Rough figures, taken from calculations and perturbed at random.

Our approximate HSE06 estimate of the transition level above valence band (+1/-1) for substitutional Ca on the Zr site paired with substitutional Cl on the O site in monoclinic zirconium(IV) oxide (remark: the host may rearrange around Ca_Zr–Cl_O(+1)) is 1.0 eV.
Method: approximate dielectric-dependent hybrid+SOC; property: hole barrier from the first layer into the second; structure: β-Al0.75In0.5Ga0.75O3/β-(InxGa1−x)2O3 (x = 0.125), (010) orientation, at the in-plane lattice constant of β-Al0.5Ga1.5O3 (remark: this method failed a lab check: barrier for holes); value: about 0.21 eV.
For Zn0.9375Mg0.0625S0.0625Se0.9375/ZnS0.3125Se0.1875Te0.5, (001) orientation, at the in-plane lattice constant of GaAs, the approximate HSE06+SOC hole barrier from the first layer into the second is -0.8 eV.
We consider P in place of As at the interface of Al0.25Ga0.75As on GaAs(001) (1.56×10¹⁴ per cm²), for which the approximate r²SCAN energy relative to the main interface site (in place of As, in the eighth atomic layer of GaAs) is 0.0 eV.
